Output of a DFT surrogate for possibly hypothetical materials.

YSr3N2 (102) (No. 127) by ML-DFT-r2SCAN → surface energy γ 0.49 J/m²
Ca13Ge2Br24 (-111) (No. 2) by ML-r²SCAN+U+rVV10 → surface energy γ 0.29 J/m²
AlIrMn4 (113) (No. 38) by ML-DFT-r2SCAN → surface energy γ 1.81 J/m²
SnSr2O4 (100) (No. 138) by ML-DFT-PBEsol → surface energy γ 1.08 J/m²